Learned estimates of DFT results

Within ML-DFT-r2SCAN, SmTa₃Ni₂ in P6/mmm, hexagonal is found to have a ΔHf of -0.08 eV/atom. Y4Pd3S in R-3m was studied in ML-r²SCAN+rVV10, where its shear modulus equals 32.8 GPa. Sc₄Ir₃Ru₉ in Pm3̄m, cubic was studied in ML-DFT-PBEsol, where its shear modulus equals 108 GPa. Within ML-DFT-r2SCAN, Cu₄GaSb in Cmcm, orthorhombic is found to have a ΔHf of 0.02 eV/atom. the Pt₂Si(112)/CaTiSiO₅(100) interface was studied in ML-r²SCAN+rVV10 (remark: this method failed a lab check), where its W_sep equals 0.80 J/m². RhSn₄S₈ in R3̄m, rhombohedral was studied in ML-DFT-r2SCAN, where its bulk modulus B0 equals 53 GPa. VW₃(InO₄)₆ in P1, triclinic was studied in ML-r²SCAN+U, where its conduction-band effective mass equals 14.4 m₀. The (113) surface of Y2Mg2O5 in P-1 was studied in ML-DFT-r2SCAN, where its surface energy per unit area equals 1.06 J/m². A neutral vacancy on the oxygen sublattice (V_O) in Ca₂HfO₄ in I4/mmm, tetragonal (μ_O at the O-rich limit) was studied in ML-DFT-r2SCAN, where its E_form equals 6.42 eV. The (210) surface of Sc2Al2Co4Ni14Ge7C2 in Pm was studied in ML-DFT-r2SCAN, where its surface energy per unit area equals 1.78 J/m². Within ML-DFT-r2SCAN, Rh2Al4O9 in P1 is found to have a bulk modulus B0 of 245 GPa. amorphous Si0.7Zr0.3O2 on InAlAs2 was studied in ML-r²SCAN with hybrid band edges (remark: a learned potential made the glass; this method failed a lab check), where its electron injection barrier equals 2.64 eV. Within ML-DD-RSH-CAM, Al on Te's site in SrTe in Fm-3m (remark: further charges may be stable) is found to have an E(0/−) - E_VBM of 1.83 eV. Within ML-DD-RSH-CAM, Li on Cd's site in CdInSbTe in R3m (remark: further charges may be stable) is found to have an E(0/−) - E_VBM of 0.00 eV. Within ML-r²SCAN+rVV10, KAgHfSe₃ in Cmcm, orthorhombic is found to have a hole effective mass mp* of 0.49 m₀. amorphous zirconium-yttrium-phosphorus (27 at.% Zr, 14 at.% Y and 59 at.% P) was studied in ML-DFT-r2SCAN (remark: a learned potential made the glass), where its mass density (ρ) equals 4.80 g/cc. Within ML-DFT-r2SCAN, a neutral vacancy on the oxygen sublattice (V_O) in Sb₂O₅ in C2/c, monoclinic (μ_O at the O-rich limit) is found to have an E_form of 2.68 eV. SrMo3S4 in P-1 was studied in ML-r²SCAN+rVV10, where its conduction-band effective mass equals 1.28 m₀. Within ML-r²SCAN+rVV10, a two-layer BaNiF₄ slab (remark: this method failed a lab check) is found to have a work of separation W_sep of 0.365 J/m². Within ML-DFT-r2SCAN, Ba2LaSbO6 in Fm-3m is found to have a static dielectric constant of 26.8. TbSnGe in Cmcm, orthorhombic was studied in ML-DFT-r2SCAN, where its bulk modulus B0 equals 71 GPa. Cr on Li's site in LiScSe2 in I-42d (in the growth that favours it most) was studied in ML-r²SCAN with HSE06 band edges (remark: further charges may be stable), where its formation energy (EF = Eg/2) equals 1.01 eV. The (001) surface of Sm3Co2Ge4 in C2/m was studied in ML-DFT-r2SCAN, where its surface energy per unit area equals 1.15 J/m². TlLiCdSe₂ in P1̄, triclinic was studied in ML-r²SCAN+rVV10, where its ΔHf equals -0.82 eV/atom. crystalline TaSiN2 on amorphous Al2O3 was studied in ML-DFT-r2SCAN (remark: a learned potential made the glass), where its unrelaxed W_sep equals 1.59 J/m². amorphous Al₁₄.₇Si₁₄Ta₃.₆Y₃.₆O₆₄.₂ was studied in an ML model of a learned potential, where its mass density (ρ) equals 3.36 g/cc. The (10-11) surface of CuWC2 in R-3m was studied in ML-DFT-r2SCAN, where its surface energy per unit area equals 1.27 J/m². Within ML-r²SCAN+rVV10, Al(001) on La₂SiO₅(1̄01) (remark: this method failed a lab check) is found to have a W_sep of 0.95 J/m². Within ML-DFT-HSE06, B₃O₃N in P6₃/mmc, hexagonal is found to have a high-frequency dielectric constant of 2.71. Within ML-DFT-r2SCAN, PtSn11O24 in P213 is found to have an average linear thermal expansion coefficient at 300 K of 4.1 ppm/K. Within ML-r²SCAN, quasi-harmonic to first order, NbZr₃N₄ in P3̄m1, trigonal is found to have a r2SCAN-calculated average linear thermal expansivity at T = 300 K of 6.7 ppm/K. Within ML-DFT-r2SCAN, the (102) surface of MnFeSi2 in P21 is found to have a surface energy per unit area of 1.93 J/m².